{"compound": "WB3 (tungsten triboride)", "space_group": "P63/mmc", "system": "(10-11) slab", "method": "ML-r2SCAN meta-GGA", "electron work function [eV]": 5.60}
{"compound": "melt-quenched amorphous tantalum hafnium silicon oxide (Hf/(Ta+Hf+Si) = 0.19, Si/(Ta+Hf+Si) = 0.14)", "method": "ML-r2SCAN meta-GGA", "remark": "a learned potential made the glass", "static relative permittivity ε_r": 15.0}
{"compound": "RhPdB", "space_group": "P-6m2", "method": "ML-r2SCAN meta-GGA", "electrical resistivity at 300 K [micro-ohm cm]": 9.7}
{"compound": "Na2PaBr6", "space_group": "P42/mnm", "method": "ML-r2SCAN+rVV10", "predicted band gap [eV]": 1.26}
{"compound": "NiTc/a-HfSiO4 stack, with 4.5 interfacial O atoms per nm²", "method": "ML-r2SCAN meta-GGA", "remark": "a learned potential made the glass", "unrelaxed interfacial separation energy per unit area [J m-2]": 1.46}
{"compound": "CaBi2O4", "space_group": "C2/m", "system": "Mg substituting for Ca (MgCa)", "method": "ML-HSE06 hybrid DFT", "remark": "further charges may be stable", "(+1/0) donor level above the valence band [eV]": 0.41}
{"compound": "Ba2VCo8O14", "space_group": "Immm", "method": "ML-r2SCAN meta-GGA", "remark": "without LO-TO splitting", "ω_max(Γ) [cm⁻¹]": 700}
{"compound": "Pt4Mg3In2", "space_group": "C2/m", "method": "ML-r2SCAN meta-GGA", "ΔE_f [eV/atom]": -0.70}